Properties predicted by machine learning for known or invented materials (not calculations).

Calculations on Mn3Na5As2O10 (No. 1) with ML-r²SCAN+U yield a density ρ of 4.0 g cm⁻³. With ML-r²SCAN+rVV10, we obtain for Rb4CaP2 (P21/m) a density ρ of 2.8 g cm⁻³.